- intermetallic CsKPd (Pnma, no. 62): ML-DFT (r2SCAN) estimated V(dE_g/dV) -1.2 eV
- magnesium scandium lithium oxide Mg5ScLi4O15 (Cm, no. 8): ML-DFT (r2SCAN) bulk modulus B 101 GPa